compound	functional	remark	per-atom formation energy [eV per atom]
amorphous Zn–Ge–Te (8 at.% Zn, 6 at.% Ge and 86 at.% Te)	ML-r²SCAN+rVV10	a learned potential made the glass	0.05
amorphous Si–Te (13 at.% Si and 87 at.% Te)	ML-r²SCAN+rVV10	a learned potential made the glass	0.09
amorphous Fe–Cr–B–C (60 at.% Fe, 5 at.% Cr, 29 at.% B and 6 at.% C)	ML-DFT (r2SCAN)	a learned potential made the glass	0.05
amorphous ScBaOx (Sc:Ba = 89:11)	ML-r²SCAN+rVV10	a learned potential made the glass	-3.70